Estimates for ideal, clean interfaces

At the surrogate r²SCAN+rVV10 level, Cmcm ZrSi(001) on Pm-3n V3Sn(100) shows an interface separation energy of 3.79 J/m^2.
At the surrogate r²SCAN+rVV10 level, cubic ZnS(111)A covered by Pd(111) (remark: this method failed a lab check: work of separation) shows an interface separation energy of 1.97 J/m^2.
According to surrogate r²SCAN+rVV10, CdF<sub>2</sub>(111) covered by NbB<sub>2</sub>(10-11) (remark: this method failed a lab check: work of separation) has an interface separation energy of 0.96 J/m^2.
According to surrogate r²SCAN+rVV10, Pm-3n Mo3Si(100) on P-6m2 InSe(0001) (remark: this method failed a lab check: work of separation) has an interface separation energy of 1.78 J/m^2.
At the surrogate r²SCAN+rVV10 level, TiSi<sub>2</sub>(001) [Fddd] covered by YP(100) shows an interface separation energy of 1.75 J/m^2.
At the surrogate r²SCAN+rVV10 level, Fd-3m YNi2(111) on P63/mmc BN(0001) (remark: this method failed a lab check: work of separation) shows an interface separation energy of 1.13 J/m^2.
According to surrogate r²SCAN+rVV10, Bi<sub>2</sub>Se<sub>3</sub>(0001) covered by TaSe<sub>3</sub>(10-1) (remark: this method failed a lab check: work of separation) has an interface separation energy of 0.21 J/m^2.
At the surrogate r²SCAN+rVV10 level, Pm-3m LaZn(111) on Pmmn CuTe(001) shows an interface separation energy of 1.51 J/m^2.
According to surrogate r²SCAN+rVV10, Ag<sub>2</sub>BaGeS<sub>4</sub>(110) covered by Ru(0001) (remark: this method failed a lab check: work of separation) has an interface separation energy of 1.82 J/m^2.
According to surrogate r²SCAN+rVV10, Cmc21 Mg2PN3(100) on I-42m Cu2CdSiTe4(110) has an interface separation energy of 0.66 J/m^2.
At the surrogate r²SCAN+rVV10 level, rhombohedral MoS<sub>2</sub>(0001) covered by Rh<sub>2</sub>P(100) (remark: this method failed a lab check: work of separation) shows an interface separation energy of 2.05 J/m^2.
At the surrogate r²SCAN+rVV10 level, KErS<sub>2</sub>(10-14) covered by Zr<sub>3</sub>Te(110) (remark: this method failed a lab check: work of separation) shows an interface separation energy of 1.38 J/m^2.